Estimates for ideal, clean interfaces

ZnO (10-10) [P6$_{3}$mc] with a CaCd$_{2}$P$_{2}$ (10-11) [P-3m1] overlayer was studied in ML-estimated r²SCAN+rVV10, where its work of separation equals 1.12 J m⁻².
Within ML-estimated r²SCAN+rVV10, ScGe$_{2}$ (021) [Cmcm] with an Al (111) [Fm-3m] overlayer is found to have a work of separation of 1.89 J m⁻².
PbSe (100) [Fm-3m] with an IrO$_{2}$ (110) [P4$_{2}$/mnm] overlayer was studied in ML-estimated r²SCAN+rVV10 (remark: this method failed a lab check: work of separation), where its work of separation equals 1.45 J m⁻².
Within ML-estimated r²SCAN+rVV10, Pmmn RuB2(110) on P4/nmm LaSF(001) (remark: this method failed a lab check: work of separation) is found to have a work of separation of 1.16 J m⁻².
Within ML-estimated r²SCAN+rVV10, K$_{2}$PtS$_{2}$ (001) [Immm] with an Er (0001) [P6$_{3}$/mmc] overlayer (remark: this method failed a lab check: work of separation) is found to have a work of separation of 0.63 J m⁻².
Within ML-estimated r²SCAN+rVV10, NiSi$_{2}$ (110) [Fm-3m] with a Ti$_{2}$GaN (0001) [P6$_{3}$/mmc] overlayer is found to have a work of separation of 4.28 J m⁻².
Within ML-estimated r²SCAN+rVV10, I-4 Ni3P(110) on Im-3m Li(110) is found to have a work of separation of 2.27 J m⁻².
Tl(0001) on Mg-ended MgB2(0001) (aluminium diboride structure) was studied in ML-estimated r²SCAN+rVV10 (remark: this method has passed no lab check, and failed one on pairs that react), where its work of separation equals 1.3 J m⁻².
Zn (0001) [P6$_{3}$/mmc] with a TiIr$_{3}$ (100) [Pm-3m] overlayer was studied in ML-estimated r²SCAN+rVV10, where its work of separation equals 3.9 J m⁻².
AgCu$_{2}$PS$_{4}$ (010) [Pmn2$_{1}$] with a CuTe (001) [Pmmn] overlayer was studied in ML-estimated r²SCAN+rVV10 (remark: this method failed a lab check: work of separation), where its work of separation equals 0.33 J m⁻².
Within ML-estimated r²SCAN+rVV10, SnTe (100) [Fm-3m] with a Co$_{2}$Al$_{9}$ (001) [P2$_{1}$/c] overlayer (remark: this method failed a lab check: work of separation) is found to have a work of separation of 1.38 J m⁻².
Within ML-estimated r²SCAN+rVV10, TiAlN$_{2}$ (001) [P4/mmm] [rock salt (100)] with a TiRu (110) [Pm-3m] overlayer is found to have a work of separation of 3.41 J m⁻².
Within ML-estimated r²SCAN+rVV10, BaZnOS (110) [Cmcm] with an YbIn (110) [Pm-3m] overlayer (remark: this method failed a lab check: work of separation) is found to have a work of separation of 1.7 J m⁻².
C2/m Pt3Si(11-1) on Fm-3m Co2FeAl(100) was studied in ML-estimated r²SCAN+rVV10, where its work of separation equals 3.9 J m⁻².
Within ML-estimated r²SCAN+rVV10, ScNbO$_{4}$ (11-1) [P2/c] with a TiRe (100) [Pm-3m] overlayer (remark: this method failed a lab check: work of separation) is found to have a work of separation of 2.31 J m⁻².
Within ML-estimated r²SCAN+rVV10, Fm-3m Ni(111) on C2/m Ni3Sn4(100) is found to have a work of separation of 3.04 J m⁻².
Within ML-estimated r²SCAN+rVV10, LuPO$_{4}$ (100) [I4$_{1}$/amd] with a Li$_{2}$S (111) [Fm-3m] overlayer is found to have a work of separation of 0.54 J m⁻².
PdSe$_{2}$ (001) [Pbca] with an AgBr (110) [Fm-3m] overlayer was studied in ML-estimated r²SCAN+rVV10, where its work of separation equals 0.55 J m⁻².
ScB$_{2}$ (0001) [P6/mmm] with a Pd$_{3}$Te$_{2}$ (010) [Cmcm] overlayer was studied in ML-estimated r²SCAN+rVV10, where its work of separation equals 3.3 J m⁻².
AlF$_{3}$ (11-20) [R-3c] with a NaBr (100) [Fm-3m] overlayer was studied in ML-estimated r²SCAN+rVV10, where its work of separation equals 0.45 J m⁻².
Mn$_{2}$Au (110) [I4/mmm] with an YGa$_{2}$ (11-20) [P6/mmm] overlayer was studied in ML-estimated r²SCAN+rVV10, where its work of separation equals 2.41 J m⁻².
Within ML-estimated r²SCAN+rVV10, Ca$_{2}$SnO$_{4}$ (010) [Pbam] with a CuInSe$_{2}$ (101) [I-42d] overlayer is found to have a work of separation of 0.8 J m⁻².
BaTiO$_{3}$ (100) [P4mm] with a NbIr (100) [P4/mmm] overlayer was studied in ML-estimated r²SCAN+rVV10 (remark: this method failed a lab check: work of separation), where its work of separation equals 3.24 J m⁻².
Within ML-estimated r²SCAN+rVV10, HfO$_{2}$ (001) [Pbca] with a Pt (100) [Fm-3m] overlayer (remark: this method failed a lab check: work of separation) is found to have a work of separation of 1.57 J m⁻².